Estimated by a model fitted to DFT

surrogate HSE06 predicts that Bi on Si's site next to Pd on Si's site in diamond cubic Si in Fd-3m has a E_B (neutral) of 0.82 eV.

ML-HSE06 predicts that the P-on-Si substitution immediately neighbouring a single Sr atom replacing Si in low quartz (SiO2) has a defect-pair binding energy for P_Si(-1) + Sr_Si(-2) → P_Si–Sr_Si(-3) of -0.08 eV.

ML-HSE06 predicts that the C-on-Si substitution immediately neighbouring I substituting for C in 3C-SiC (remark: shallow levels aren't counted) has a thermodynamic charge transition level (+1/0) from the valence band of 2.15 eV.

ML-predicted HSE06 predicts that N replacing a P atom beside B substituting for In in zinc-blende InP has a binding energy (positive if they attract) (Fermi level at the valence band's top) of -0.3 eV.

ML-HSE06 predicts that a vacancy on the antimony site beside tin at a gallium site in zinc-blende GaSb has a binding energy associated with Sn_Ga(+1) + v_Sb(+1) → Sn_Ga–v_Sb(+2) of 0.51 eV.

surrogate HSE06 predicts that a vacancy on the O sublattice as a nearest neighbour of the Co interstitial in monoclinic HfO2 (remark: shallow levels aren't counted) has a transition level above valence band (+4/+3) of 2 eV.

ML-HSE06 predicts that vacancy-mediated copper diffusion in ZnTe in F-43m (zinc-blende, on Zn's site, paired with a vacancy of Zn, charge -3) has a migration enthalpy of 1.35 eV.

ML-estimated r2SCAN gives Ag_i^+2 in rock-salt MgO a migration enthalpy of 0.79 eV.

surrogate r2SCAN predicts that S_int^+1 in orthorhombic Si2N2O has a migration enthalpy of 0.73 eV.

ML-r2SCAN predicts that mobile interstitial Zr, q = +2 in zinc-blende CdTe has a long-range migration barrier of 1.22 eV.

surrogate HSE06 gives the Cd_Zr-W_Hf complex in HfZrO4 in Pc (an ordered alloy) a binding energy associated with Cd_Zr(0) + W_Hf(+2) → Cd_Zr–W_Hf(+2) of 0.4 eV.

ML-estimated HSE06 gives C on In's site next to Ge on In's site in bixbyite In2O3 (remark: shallow levels aren't counted) a ε(+2/+1) − E_V of 2.58 eV.

estimated HSE06 predicts that Ca on Mo's site next to N on S's site in bulk 2H-MoS2 has a binding energy for Ca_Mo(-2) + N_S(-1) → Ca_Mo–N_S(-3) of -0.55 eV.

ML-HSE06 predicts that a vacancy on the Ga sublattice with the Mn_i defect as its nearest neighbour in zinc-blende GaAs has a fixed-charge binding energy for v_Ga(-3) + Mn_i(+1) → v_Ga–Mn_i(-2) of 1.96 eV.

estimated HSE06 gives an interstitial Cu atom next to an extra Cr atom between lattice sites in monoclinic ZrO2 (remark: shallow levels aren't counted) a transition level above valence band (+6/+5) of 0.19 eV.

ML-r2SCAN gives interstitial Cr [0] in YOF (rhombohedral) a migration barrier of 2.03 eV.

surrogate HSE06 predicts that a complex of an iodine atom occupying an oxygen site and a Zr_Ge substitution in tetragonal GeO2 has a fixed-charge binding energy for I_O(+3) + Zr_Ge(0) + h⁺ → I_O–Zr_Ge(+4) of 0.45 eV.

ML-predicted HSE06 gives B on the Si site paired with Re substituting for Hf in hafnon (HfSiO4) an association energy for B_Si(-1) + Re_Hf(-1) → B_Si–Re_Hf(-2) of -0.23 eV.

ML-r2SCAN gives Ge_Zr + V_Zr complex in ZrN in Fm-3m (rock-salt) an energy barrier for diffusion (excluding formation) of 3.14 eV.

ML-HSE06 predicts that a complex of Al at a B site and substitutional Nb on the B sublattice in bulk hexagonal BN has a binding energy associated with Al_B(0) + Nb_B(+1) → Al_B–Nb_B(+1) of 0.51 eV.

ML-predicted r2SCAN gives W migration by the interstitial mechanism in C in Fd-3m (diamond-cubic, charge +2) a hopping barrier for long-range diffusion of 3.94 eV.

estimated HSE06 predicts that Ga at a site normally held by Ge and Zn on the Ge sublattice side by side in diamond-cubic Ge in Fd-3m has a binding energy (positive if they attract) (Ga_Ge(-1) + Zn_Ge(-2) → Ga_Ge–Zn_Ge(-3)) of -0.88 eV.

ML-HSE06 gives W at a site normally held by In with Fe substituting for In as its nearest neighbour in crystalline InGaZnO4, with Ga and Zn ordered in rows (remark: shallow levels aren't counted) a ε(+1/0) measured down from the conduction band edge of 0.1 eV.

ML-HSE06 gives I on N's site next to Sn on Ga's site in wurtzite GaN a binding energy associated with I_N(0) + Sn_Ga(+1) → I_N–Sn_Ga(+1) of 0.06 eV.

ML-predicted HSE06 predicts that the As_O substitutional defect and I on the O sublattice on neighbouring sites in rutile SnO2 in P42/mnm has a complex binding energy with E_F at mid-gap of 0.44 eV.

ML-HSE06 gives a Na interstitial beside Hf on the Y site in cubic Y2O3 a binding energy in the neutral charge state of 0.51 eV.

ML-predicted HSE06 predicts that the C_La-F_i complex in hexagonal La2O3 has a pair binding energy at total charge +1 of 0.77 eV.

estimated HSE06 gives the Ca_Al substitutional defect next to Be on the La sublattice in rhombohedral LaAlO3 (remark: shallow levels aren't counted) a -1/-2 level, VBM-referenced of 1.18 eV.

ML-estimated HSE06 predicts that a Sb atom occupying a Si site beside substitutional Au on the Ge sublattice in zinc-blende SiGe in F-43m (an ordered alloy) (remark: shallow levels aren't counted) has a thermodynamic charge transition level (+1/0) from the valence band of 0.03 eV.

surrogate HSE06 predicts that a complex of the Ti-on-W substitution and Co at an interstitial site at nearest-neighbour separation in 2H-WSe2 in P63/mmc has a pair binding energy for a Fermi level at mid-gap of 1.03 eV.

estimated HSE06 gives an extra, interstitial hydrogen atom beside germanium on the zinc site in wurtzite ZnO (remark: shallow levels aren't counted) a charge transition level (+3/+1) below the conduction band minimum of 0.88 eV.

ML-predicted HSE06 gives a complex of the In-on-W substitution and O at an interstitial site at nearest-neighbour separation in bulk 2H-WS2 (remark: shallow levels aren't counted) a transition level for 0/-1 relative to the VBM of 0.09 eV.